Approximate values from a learned model (not simulated directly):

With ML-r2SCAN+rVV10, we obtain for a Cu(111)/MgO(001) stack (remark: this method failed a lab check) a work of separation of 0.8 J m-2.
With ML-r2SCAN+rVV10, we obtain for a Mo(110)/tetragonal zirconia-type ZrO2(101) stack (remark: this method failed a lab check) a work of separation of 1.9 J m-2.
With ML-r2SCAN+rVV10, we obtain for a Sr(111)/B-ended MgB2(10−14) stack (remark: this method failed a lab check) a work of separation of 1.7 J m-2.
With ML-r2SCAN+rVV10, we obtain for an Ag(001)/ZnWO4(010) stack (remark: this method failed a lab check) a work of separation of 0.7 J m-2.
Calculations on Cd(0001) on LaGaO3(010) (orthorhombic perovskite structure) with ML-r2SCAN+rVV10 (remark: this method failed a lab check) yield a work of separation of 1.6 J m-2.
Calculations on an In(101)/MgF2(101) stack with ML-r2SCAN+rVV10 (remark: this method failed a lab check) yield a work of separation of 0.3 J m-2.
Calculations on a Rh(111)/Ti-ended Ti2AlC(0001) stack with ML-r2SCAN+rVV10 (remark: this method failed a lab check) yield a work of separation of 6.3 J m-2.
With ML-r2SCAN+rVV10, we obtain for a Bi(0001)/MoC(10−10) stack (remark: this method failed a lab check) a work of separation of 1.1 J m-2.